Rough figures, taken from calculations and perturbed at random.

With the approximate DFT (r2SCAN) functional, the lowest calculated energy vs. the NN pair (charge 0, separation 4.37 Å) for the Sc_Al-Y_Al complex in wurtzite AlN works out to about -0.21 eV.
For the Ge_In-N_O complex in bixbyite In2O3 (Ia-3), the lowest calculated energy vs. the NN pair (charge 0, separation 4.11 Å) expected from approximate DFT (r2SCAN) is 0.2 eV.
Based on approximate DFT (r2SCAN), the lowest calculated energy vs. the NN pair (charge +1, separation 3.96 Å) for the Cl_S-Mo_W complex in tungstenite (WS2) (P63/mmc) is estimated at 0.1 eV.
Going by approximate DFT (r2SCAN), the lowest calculated energy vs. the NN pair (charge -2, separation 4.6 Å) for the N_S-Ta_W complex in 2H-WS2 should be -0.6 eV.
Entry for the F_N-Sn_Ga complex in alpha-GaN: approximate DFT (r2SCAN) lowest calculated energy vs. the NN pair (charge +3, separation 3.23 Å) = about -0.7 eV.
The approximate DFT (r2SCAN) functional places the lowest calculated energy vs. the NN pair (charge +2, separation 4.36 Å) for the As_Si-As_Si complex in 4H-SiC (P63mc) at -0.3 eV.
Checked the approximate DFT (r2SCAN) lowest calculated energy vs. the NN pair (charge 0, separation 4.52 Å) for the B_Si-P_Si complex in diamond cubic Si and got -0.03 eV.
